Properties predicted by machine learning for possibly hypothetical materials (not calculations):

Within ML-r2SCAN with HSE06 band edges, a Nb dopant on a Ti site in calcium titanium nitride (Ca₄TiN₄) [P1̄, triclinic] (remark: further charges may be stable) is found to have an ε(+/0) − Ev of 2.4 eV.
Within ML-HSE06, an Er-on-Na antisite defect in cesium sodium erbium bromide (Cs₂NaErBr₆) [P2₁, monoclinic] (remark: further charges may be stable; 4f levels left out) is found to have an ε(+/0) − Ev of 5.2 eV.
A Co dopant on a Mg site in magnesium cadmium selenide (MgCdSe₂) [P3m1, trigonal] was studied in ML-HSE06 (remark: further charges may be stable), where its ε(+/0) − Ev equals 0.0 eV.
H at an interstitial site in Y₂(CO₃)₃ [I2₁3, cubic] was studied in ML-r2SCAN with HSE06 band edges (remark: further charges may be stable), where its ε(+/0) − Ev equals 4.5 eV.
The Ba self-interstitial in barium tin oxide (BaSn₂O₅) [Cmcm, orthorhombic] was studied in ML-r2SCAN with HSE06 band edges (remark: further charges may be stable), where its ε(+/0) − Ev equals 3.1 eV.
Within ML-r2SCAN with HSE06 band edges, a vanadium dopant on a Zr site in barium calcium zirconium oxide (Ba₄CaZr₅O₁₅) [I4̄2m, tetragonal] (remark: further charges may be stable) is found to have an ε(+/0) − Ev of 2.5 eV.
Within ML-HSE06, a Zr dopant on a Sc site in yttrium scandium selenide (YSc₃Se₆) [P2₁/m, monoclinic] (remark: further charges may be stable) is found to have an ε(+/0) − Ev of 1.1 eV.
Within ML-DD-RSH-CAM, the Ti self-interstitial in sodium chromium titanium oxide (NaCrTiO₄) [Pmmn, orthorhombic] (remark: further charges may be stable) is found to have an ε(+/0) − Ev of 4.8 eV.
Within ML-HSE06, a F dopant on a Se site in magnesium mercury zinc selenide (Mg₃₀HgZnSe₃₂) [Pm3̄m, cubic] (remark: further charges may be stable) is found to have an ε(+/0) − Ev of 1.8 eV.
A Dy dopant on a Zn site in spinel ZnSc₂Se₄ was studied in ML-HSE06 (remark: further charges may be stable; 4f levels left out), where its ε(+/0) − Ev equals 1.2 eV.
S on N's site in Ca3VN3 [Cmcm] was studied in ML-r2SCAN with HSE06 band edges (remark: further charges may be stable), where its ε(+/0) − Ev equals 1.1 eV.
W on Nb's site in ScNbO4 [P2/c] was studied in ML-r2SCAN with HSE06 band edges (remark: further charges may be stable), where its ε(+/0) − Ev equals 4.1 eV.